{"formula": "Mg2HfIr2Cu", "sg": "P4/mmm", "xc": "ML-DFT (r2SCAN)", "room-temperature resistivity [uOhm cm]": 9.5}
{"formula": "Cs2HgGeBr6", "sg": "P-1", "xc": "ML-r2SCAN+rVV10", "predicted VBM–CBM gap [eV]": 1.05}
{"formula": "LiAsTeO6", "sg": "P321", "xc": "ML-HSE06 with spin-orbit coupling where it matters, over all directions", "me* [m_e]": 0.43}
{"formula": "SrCdP2O7", "sg": "P-1", "xc": "ML-DFT (r2SCAN)", "formation energy [eV/atom]": -2.60}
{"formula": "CuBSeS", "sg": "Cc", "case": "point defect Br_Se, at the allowed chemical potentials that minimize its formation energy", "xc": "ML-r2SCAN with HSE06 band edges", "remark": "further charges may be stable", "defect formation energy with EF halfway between the VBM and CBM [eV]": 2.29}
{"formula": "iron hafnium chloride (Fe2HfCl6)", "sg": "P1", "xc": "ML-DFT (r2SCAN)", "clamped-ion permittivity ε∞ computed with the r2SCAN functional": 3.65}
{"formula": "rubidium silver indium chloride (Rb2AgInCl6)", "sg": "Fm-3m", "xc": "ML-HSEsol", "predicted VBM–CBM gap [eV]": 2.36}
{"formula": "PuSiC2", "sg": "Pnma", "xc": "ML-DFT (r2SCAN)", "shear modulus G [GPa]": 107}
{"formula": "scandium selenide (Sc5Se4)", "sg": "I4/m", "case": "(120) surface plane", "xc": "ML-DFT (r2SCAN)", "work function φ [eV]": 2.99}
{"formula": "Al16Ge15P8Se8", "sg": "P3m1", "xc": "ML-DFT (r2SCAN)", "formation energy [eV/atom]": -0.50}
{"formula": "C14H11Cl2N", "sg": "P2_1", "xc": "ML-r2SCAN+rVV10", "me* [m_e]": 5.9}
{"formula": "amorphous La33Zr23Hf22Y22 oxide", "xc": "ML-DFT (r2SCAN)", "remark": "a learned potential made the glass", "static dielectric constant": 22.4}
{"formula": "neptunium niobium oxide (NpNbO4)", "sg": "C2/c", "xc": "ML-DFT (r2SCAN)", "me* [m_e]": 2.23}
{"formula": "1L-ZrS3 supported on Ni(111)", "xc": "ML-r2SCAN+rVV10 with HSE06 band edges", "remark": "this method failed a lab check", "n-type Schottky barrier height [eV]": 0.25}
{"formula": "Sr2Pt4GaSi3", "sg": "P-4m2", "xc": "ML-DFT (r2SCAN)", "formation energy [eV/atom]": -0.96}
{"formula": "Y5Au3", "sg": "P63/mcm", "case": "(10-12) surface", "xc": "ML-DFT (r2SCAN)", "γ_surf [J/m^2]": 1.02}
{"formula": "Nd2CoCu intermetallic", "sg": "P2_1/m", "xc": "ML-DFT (r2SCAN)", "Drude plasma energy ħΩ_p [eV]": 2.37}
{"formula": "AgInS2(101) contacted by Pd3Sn(111)", "xc": "ML-r2SCAN+rVV10 with HSE06 band edges", "remark": "this method failed a lab check", "n-type Schottky barrier height [eV]": 0.31}
{"formula": "C12H15N3O7S(100)", "sg": "P2_1", "xc": "ML-r2SCAN+rVV10", "ionization energy [eV]": 5.70}
{"formula": "calcium manganese gallium oxide (Ca2MnGaO5)", "sg": "Ima2", "case": "Ga_Mn–Mn_Ga double antisite, charge: 0", "xc": "ML-r2SCAN+U", "antisite pair formation energy (nearby sites) [eV]": 0.98}
{"formula": "Hf2Fe2Y", "sg": "R-3", "xc": "ML-DFT (r2SCAN)", "shear modulus G [GPa]": 34.6}
{"formula": "W2Zn2Re intermetallic", "sg": "I4/mmm", "xc": "ML-DFT (PBEsol)", "formation energy [eV/atom]": 0.08}
{"formula": "yttrium zirconium nitride (YZr3N4)", "sg": "Pm-3m", "case": "(110) surface plane", "xc": "ML-DFT (PBEsol)", "γ_surf [J/m^2]": 1.82}
{"formula": "AlOBr", "sg": "Pmmn", "xc": "ML-hybrid DFT (HSE06)", "optical dielectric constant": 3.23}